Estimated by a model fitted to DFT

surrogate r²SCAN gives interstitial Fe diffusion in zirconium oxide (ZrO₂) (P4₂/nmc) (tetragonal, q = 0) a migration barrier of 1.43 eV. surrogate r²SCAN gives interstitial vanadium diffusion in lithium tantalum oxide (LiTaO₃) (R3c) (rhombohedral, q = +2) a migration barrier of 2.09 eV. ML-predicted r²SCAN predicts that diffusion of the As_Ti-V_Ti complex in titanium carbide (TiC) (Fm3̄m) (rock-salt) has a migration barrier of 4.48 eV. ML-predicted r²SCAN gives As migration by the interstitial mechanism in GaN (P63mc) (wurtzite, charge +5) a migration barrier of 1.92 eV. ML-HSE gives Br migration by the vacancy mechanism in GeO2 (P42/mnm) (rutile, on O's site, paired with a vacancy of O, charge +1) a migration barrier of 3.93 eV. ML-HSE predicts that interstitial C diffusion in zinc selenide (ZnSe) (F4̄3m) (zinc-blende, q = 0) has a migration barrier of 1.1 eV. estimated HSE gives Re migration by the vacancy mechanism in BN (F-43m) (zinc-blende, on B's site, paired with a vacancy of B, charge -2) a migration barrier of 3.75 eV. surrogate r²SCAN predicts that diffusion of the S_O-V_O complex in beryllium oxide (BeO) (P6₃mc) (wurtzite, q = +2) has a migration barrier of 2.66 eV. surrogate r²SCAN predicts that diffusion of the In_N-V_N complex in zirconium nitride (ZrN) (Fm3̄m) (rock-salt) has a migration barrier of 3.98 eV. ML-r²SCAN gives interstitial Ge diffusion in tin oxide (SnO₂) (P4₂/mnm) (rutile, q = +2) a migration barrier of 0.97 eV. surrogate r²SCAN predicts that interstitial W diffusion in indium oxide (In₂O₃) (Ia3̄) (bixbyite, q = +2) has a migration barrier of 1.89 eV. estimated r²SCAN gives interstitial Au diffusion in indium phosphide (InP) (F4̄3m) (zinc-blende, q = +1) a migration barrier of 0.67 eV. surrogate r²SCAN predicts that diffusion of the As_Zn-V_Zn complex in zinc oxide (ZnO) (P6₃mc) (wurtzite, q = +1) has a migration barrier of 2.19 eV. ML-estimated r²SCAN predicts that diffusion of the Ni_Ga-V_Ga complex in gallium oxide (Ga₂O₃) (C2/m) (β-phase, q = -3) has a migration barrier of 1.86 eV. surrogate r²SCAN predicts that diffusion of the N_Si-V_Si complex in SiC (F4̄3m) (3C, q = +1) has a migration barrier of 6.68 eV. surrogate HSE gives Ta migration by the vacancy mechanism in GaAs (F-43m) (zinc-blende, on Ga's site, paired with a vacancy of Ga, charge -4) a migration barrier of 2.19 eV.